These calculated values have been blurred a little, so none is exact

crystal; space group; system; functional; remark; result
GeO2; -; Zr interstitial [+2], α-quartz; approximate r2SCAN; At the highest saddle the closed shell isn't the lowest electronic state; hopping barrier for long-range diffusion (along [0 0 1]) 2.58 eV
SiC; P63mc; Au migration by the interstitial mechanism, 4H, charge +1; approximate HSE06; -; hopping barrier for long-range diffusion (within the (0 0 1) plane) 0.88 eV